# Properties predicted by machine learning for real and hypothetical materials

Q: What does ML-r2SCAN give for a (001)-oriented monoclinic C<sub>5</sub>H<sub>5</sub>O<sub>2</sub>N<sub>3</sub> surface [P2<sub>1</sub>/m]?
A: The surface energy is 0.1 J/m2.

Task: estimate the ML-r2SCAN result for a (01-12)-oriented rhombohedral CsHgF<sub>3</sub> surface [R3c].
Answer: surface energy 0.3 J/m2